Surrogate-model predictions

* Pd(100) deposited on CuSe2(010): estimated r²SCAN+rVV10 interfacial work of separation 2.2 J m-2
* P63mc InN(11-20) on I-42d CdSnP2(100): estimated r²SCAN+rVV10 interfacial work of separation 1.3 J m-2
* Pt(111) deposited on MgSiAs2(001): estimated r²SCAN+rVV10 (remark: this method failed a lab check: work of separation) interfacial work of separation 3.1 J m-2
* P63/mmc Nb2GaC(0001) on Fd-3m ScNi2(111): estimated r²SCAN+rVV10 interfacial work of separation 4.8 J m-2